Every entry in this file is a machine-learned estimate of what the listed functional would return, not a calculated or measured result. Some random noise has been added.

This section concerns Fe substituting for Zn next to substitutional Br on the O site in InGaZnO4 (P2/m), whose pair binding energy (neutral charge states, negative if unbound) in ML-predicted HSE06 is 1.23 eV.
The short answer is that the ML-predicted r2SCAN interface segregation energy for substitutional In located at the Si(110)/Pt2Sn3 boundary (remark: an idealized interface) is about -1.5 eV.
The value we adopt for the ML-predicted r2SCAN+rVV10 relaxed work of adhesion of the Ga(010)-on-NaF(001) (rock salt structure) interface carrying a sheet density of 7.7e14 S atoms per cm² (remark: this method failed a lab check: a work of adhesion's change between two substrates) is about 0.25 J/m².
For SiGe, ordered as zinc blende (the real alloy is random) with the Ta_i defect sitting right next to substitutional Re on the Si site, the ML-predicted HSE06 complex binding energy (sum of the two neutral formation energies minus that of the neutral pair) is 2.22 eV.
System: the first-neighbour pair formed by a single Mo interstitial and the As-on-P substitution in zinc-blende InP; functional: ML-predicted HSE06; pair binding strength (energy by which the neutral pair lies below its separate neutral constituents): 0.7 eV.
For silicon containing a single F interstitial attached to the In4V complex, we find the ML-predicted HSE06 interstitial trapping energy (energy before capture minus energy after, neutral charge states throughout) to be 1.8 eV.
Estimated association energy (energy released on pairing, with all species neutral) for WS2 (P63/mmc) with an extra C atom between lattice sites sitting right next to Si occupying one S site (ML-predicted HSE06): 1.04 eV.
This section concerns a defect pair in SiGe (F-43m) with the Co interstitial next to a single S atom replacing Si, whose pair binding energy (energy of the isolated neutral defects minus that of the neutral pair) in ML-predicted HSE06 is 1.3 eV.
[ML-predicted HSE06] The pairwise binding energy for a defect pair in BAs (F-43m) with Be on the B sublattice next to an empty B lattice site (remark: all defects neutral) is about 1.00 eV.
The defect-pair binding energy (all species neutral, positive for attraction) obtained with ML-predicted HSE06 for the first-neighbour pair formed by Mg substituting for Ge and Ca on the Si sublattice in SiGe, ordered as zinc blende (the real alloy is random) is 2.7 eV.
For reference, the ML-predicted r2SCAN relaxed separation energy per unit area for Pt(111) deposited over 6.5e14 H atoms per square centimetre on ZrO2(001) (baddeleyite structure) (remark: not checked against measurements) is 0.61 J/m².
